Estimates, from a fitted model

In addition, the ML-estimated formation enthalpy of NiSb3 is -0.25 eV/atom.
In addition, the ML-estimated formation enthalpy of K6Al2SiO8 is -2.54 eV/atom.